Learned estimates of DFT results for real and hypothetical materials:

When Cu4La (space group P4/mbm, tetragonal) is calculated with ML-DFT-r2SCAN, the minimum Drude plasma frequency over polarization directions is 3.26 eV.
When Ba2CrMg2Mn2Zn2 (space group P3m1, trigonal) is calculated with ML-DFT-r2SCAN, the minimum Drude plasma frequency over polarization directions is 1.36 eV.
We ran ML-DFT-r2SCAN on GeRh3V2 (space group Cmmm, orthorhombic) and found that its minimum Drude plasma frequency over polarization directions is 2.17 eV.
We ran ML-DFT-r2SCAN on Al7La2Nb12Ni2Sn (space group Amm2, orthorhombic) and found that its minimum Drude plasma frequency over polarization directions is 1.57 eV.
When CGaScZr2 (space group P4/mmm, tetragonal) is calculated with ML-DFT-r2SCAN, the minimum Drude plasma frequency over polarization directions is 3.68 eV.
When ordered ScMg0.5Zn1.5 (space group Fmmm, orthorhombic) is calculated with ML-DFT-r2SCAN, the minimum Drude plasma frequency over polarization directions is 3.74 eV.
We ran ML-DFT-r2SCAN on Fe42Mo8V7W6Zn3 (space group R-3m, rhombohedral) and found that its minimum Drude plasma frequency over polarization directions is 2.23 eV.
When Sc3Sn8 (space group Immm) is calculated with ML-DFT-r2SCAN, the minimum Drude plasma frequency over polarization directions is 3.13 eV.
When GaMg5Rh2 (space group Pbam, orthorhombic) is calculated with ML-DFT-r2SCAN, the minimum Drude plasma frequency over polarization directions is 3.61 eV.
We ran ML-r2SCAN+rVV10 on As3NbNi2 (space group P-3m1, trigonal) and found that its minimum Drude plasma frequency over polarization directions is 3.48 eV.
When Cu3Mg2Zn4 (space group C2/m) is calculated with ML-DFT-r2SCAN, the minimum Drude plasma frequency over polarization directions is 7.21 eV.
We ran ML-DFT-r2SCAN on Cu2Ga (space group P-6m2) and found that its minimum Drude plasma frequency over polarization directions is 7.36 eV.
We ran ML-DFT-r2SCAN on AgGe3Sc2 (space group Fmmm, orthorhombic) and found that its minimum Drude plasma frequency over polarization directions is 2.60 eV.
When BaNRhSr (space group P4/nmm, tetragonal) is calculated with ML-DFT-r2SCAN, the minimum Drude plasma frequency over polarization directions is 1.38 eV.
When ScSn2Y4 (space group R-3m, rhombohedral) is calculated with ML-DFT-r2SCAN, the minimum Drude plasma frequency over polarization directions is 2.01 eV.
We ran ML-DFT-r2SCAN on CrGa7Pd16 (space group P321) and found that its minimum Drude plasma frequency over polarization directions is 2.65 eV.
We ran ML-DFT-r2SCAN on DyCuSn (space group P-62m) and found that its minimum Drude plasma frequency over polarization directions is 1.68 eV.
When FeNiRh (space group Imm2, orthorhombic) is calculated with ML-DFT-r2SCAN, the minimum Drude plasma frequency over polarization directions is 4.70 eV.
When AlNbRh2 (space group P4/mmm, tetragonal) is calculated with ML-DFT-r2SCAN, the minimum Drude plasma frequency over polarization directions is 6.03 eV.
When CaGa3Ta5 (space group P63/mcm, hexagonal) is calculated with ML-DFT-r2SCAN, the minimum Drude plasma frequency over polarization directions is 2.38 eV.
We ran ML-DFT-r2SCAN on Zn4InCu4GeIr6 (space group Pmmm) and found that its minimum Drude plasma frequency over polarization directions is 3.91 eV.
We ran ML-DFT-r2SCAN on AuNiPtSn5Sr2 (space group I-4m2, tetragonal) and found that its minimum Drude plasma frequency over polarization directions is 3.71 eV.
We ran ML-DFT-r2SCAN on Au2Ga8Pd (space group C2/m, monoclinic) and found that its minimum Drude plasma frequency over polarization directions is 5.20 eV.
We ran ML-DFT-r2SCAN on Ga3PdTe4 (space group P4/mmm, tetragonal) and found that its minimum Drude plasma frequency over polarization directions is 2.45 eV.